formula  space group  method  hole mass [m_e]
trigonal RaSr2Al3Si3N9  P3m1  ML-r²SCAN+rVV10  1.4
monoclinic KGaTi2O6  C2/c  ML-DFT (r2SCAN)  5
KSr2LiNb2Sb2O13  I4/mmm  ML-DFT (r2SCAN)  2.8
rhombohedral Mg3Ge3V2O12  R3  ML-r²SCAN+U  19
rhombohedral Rb3Y2Br9  R-3c  ML-r²SCAN+rVV10  1.9
orthorhombic BaHo2Sc2GeSe8  Ama2  ML-r²SCAN+rVV10  1.2
monoclinic Sr2CoSbO6  C2/m  ML-r²SCAN+U  1.7
monoclinic CdAsP  C2  ML-r²SCAN+rVV10  0.4
SbNa(SH)2  I4/m  ML-DFT (r2SCAN)  1.3
orthorhombic CuB2O4  Imma  ML-r²SCAN+U  5
HgInSeI  P3m1  ML-r²SCAN+rVV10  0.5
trigonal LiInSnBr6  P312  ML-r²SCAN+rVV10  1.1